Surrogate-model predictions for possibly hypothetical materials:

interface of CaSnO3 with CaZr0.75Ti0.25O3 on AgNbO3(001)
functional: an ML model of a dielectric-dependent hybrid + spin-orbit coupling
remark: this method failed a lab check
CBM of CaZr0.75Ti0.25O3 relative to CaSnO3: 0.45 eV

PbTiO3/BaTiO3 on PrScO3(001)
functional: an ML model of a dielectric-dependent hybrid + spin-orbit coupling
remark: this method failed a lab check
CBM of BaTiO3 relative to PbTiO3: -0.02 eV